Surrogate-model predictions

crystal & symmetry & system & theory & remark & result \\
\hline
zinc-blende InP & F-43m & vacancy-Li pair (V(P)–Li(In)) & ML-estimated HSE06 & shallow levels aren't counted & transition level above valence band (+1/-1) 0.77 eV \\
monoclinic HfO2 & P21/c & La-Ba pair (La(Hf)–Ba(Hf)) & ML-estimated HSE06 & shallow levels aren't counted & transition level above valence band (+1/0) 0.48 eV \\
alpha-quartz GeO2 & P3121 & K on Ge's site next to S on O's site & surrogate HSE06 & shallow levels aren't counted & transition level above valence band (+1/0) 2.3 eV \\
rock-salt MgO & - & N-Be pair (N(O)–Be(Mg)) & ML-predicted HSE06 & shallow levels aren't counted & transition level above valence band (+4/+3) 0.04 eV \\
α-Al2O3 & R-3c & interstitial O next to interstitial vanadium (V, which isn't a vacancy) & ML-estimated HSE06 & shallow levels aren't counted & transition level above valence band (+3/+2) 2.1 eV \\
cubic ZnTe & - & vacancy-Na pair (V(Zn)–Na(Zn)) & ML-predicted HSE06 & shallow levels aren't counted & transition level above valence band (0/-1) 0.06 eV \\
zinc-blende SiGe & - & Cu-Au pair (Cu(i)–Au(Si)), atomically ordered alloy & ML-estimated HSE06 & shallow levels aren't counted & transition level above valence band (0/-1) 0.6 eV \\
beta-Ga2O3 & C2/m & Se on O's site next to interstitial N & ML-estimated HSE06 & shallow levels aren't counted & transition level above valence band (+4/+3) 0.64 eV \\
zinc-blende GaAs & F-43m & Nb-Ga pair (Nb(Ga)–Ga(As)) & ML-predicted HSE06 & shallow levels aren't counted & transition level above valence band (-1/-2) 1.29 eV \\
diamond-cubic Ge & Fd-3m & Li on Ge's site next to Zn on Ge's site & ML-predicted HSE06 & shallow levels aren't counted & transition level above valence band (-1/-2) 0.2 eV \\
wurtzite AlN & P63mc & Ga on N's site next to a vacancy of Al & surrogate HSE06 & shallow levels aren't counted & transition level above valence band (-2/-3) 4.49 eV \\
fluorite CaF2 & - & I-Ga pair (I(F)–Ga(Ca)) & ML-predicted HSE06 & shallow levels aren't counted & transition level above valence band (+2/+1) 1.87 eV \\